In place of calculations or measurements, all entries below give a machine-learned model's estimate of what the named method would yield. Some random noise has been added.

The ML-predicted r2SCAN+rVV10 result for the relaxed separation work (lower of the values for leaving the impurity on the film or on the substrate) of a layer of Nb(110) on a substrate of N-terminated Ta2N(-12-11) (ε-Fe2N type) with sulfur at a coverage of 1.00 ML sandwiched between them (remark: this method has passed no lab check, and failed one on pairs that react) is about 2.1 J/m2.
According to ML-predicted r2SCAN+rVV10, the impurity-modified work of separation for Pd(001) on Sr-terminated SrHfO3(101) (orthorhombic perovskite type) with chlorine at 13.6 atoms per nm² trapped beneath the film (remark: this method failed a lab check: a work of adhesion's change between two substrates) equals 1.2 J/m2.
Using ML-predicted HSE, we find that the association energy (energy released on pairing) for neutral pair from neutral constituents for Cr on C's site next to Ga on C's site in C (Fd-3m) is about 0.48 eV.
Note that the ML-predicted HSE binding energy (positive if they attract) (between neutral defects) for a substitutional Pd impurity complexed with a substitutional Cd impurity (PdGe–CdGe) in α-Ge is 0.7 eV.
This section concerns the Mo(110)/NbC(001) (rock salt type) boundary decorated with 6.0 boron atoms per square nanometre (remark: this method has passed no lab check, and failed one on pairs that react), whose work of separation (relaxed separated slabs minus the joined interface, per unit area, with the impurity on its preferred side) in ML-predicted r2SCAN+rVV10 is 3.8 J/m2.
